At the ML-r2SCAN level, K<sub>2</sub>CrTe<sub>3</sub>SO<sub>13</sub> (P2<sub>1</sub>/c, #14) shows an estimated energy band gap of 1.12 eV.
According to ML-HSE06, ScBiO<sub>3</sub>(010) surface (P-1, #2) (from the bulk band edges) has an ionization energy of 5.64 eV.
At the ML-r²SCAN+rVV10 level, a film of Co(0001) on NbSi<sub>2</sub>(0001) (remark: this method failed a lab check) shows a W<sub>sep</sub> of 4.51 J/m2.
According to ML-r²SCAN+rVV10, P63/mmc Ti(10-11) on P42/nmc ZrO2(001) (remark: this method failed a lab check) has a W<sub>sep</sub> of 3.32 J/m2.
At the ML-HSE06 level, the (010) face of Ca<sub>2</sub>SiO<sub>4</sub> (C2S) (Pbam, #55) (from the bulk band edges) shows an ionization energy of 5.09 eV.
At the ML-r2SCAN level, the ZnTe(001)/VPt<sub>2</sub> interface shows a specific interface energy γ<sub>i</sub> of 1.15 J/m2.
According to ML-r²SCAN+rVV10, Sc2AsP (P4/mmm) has an estimated energy band gap of 0.00 eV.
At the ML-r2SCAN level, paired Cr-on-Rh and Rh-on-Cr antisites in Sr<sub>2</sub>CrRh<sub>3</sub>Si<sub>4</sub> (P3m1, #156) (charge: 0) shows a swap energy ΔE<sub>swap</sub> for two nearby atoms of 0.66 eV.
According to ML-r²SCAN+rVV10, amorphous Zr61Ni39 oxide (remark: a learned potential made the glass) has an energy of formation ΔE<sub>f</sub> of -3.12 eV per atom.
At the ML-r²SCAN+rVV10 with HSE06 band edges level, a film of Al(111) on tetragonal zirconia-type ZrO<sub>2</sub>(101) shows an n-SBH of 1.24 eV.
According to ML-r2SCAN, the SiGe(110)/TaB<sub>2</sub> interface has a specific interface energy γ<sub>i</sub> of 1.20 J/m2.
According to ML-r²SCAN on a learned potential's paths, Si<sub>i</sub> migration in Ca<sub>2</sub>Si (dicalcium silicide) (Fm-3m, #225) (path: the easiest) has a diffusion barrier of 1.04 eV.
According to ML-r²SCAN+rVV10 with HSE06 band edges, a film of Pb(001) on WO<sub>3</sub>(001) has an n-SBH of 0.26 eV.
According to ML-HSE06, La<sub>2</sub>MgZnTe<sub>5</sub> (Cmc2<sub>1</sub>, #36) has an estimated energy band gap of 1.29 eV.
According to ML-r²SCAN+rVV10 with HSE06 band edges, a film of Cu(111) on corundum-type In<sub>2</sub>O<sub>3</sub>(01−12) has an n-SBH of -0.03 eV.
According to ML-r2SCAN, HfAu<sub>2</sub>(11-22) surface (P6/mmm, #191) has an electron work function of 4.24 eV.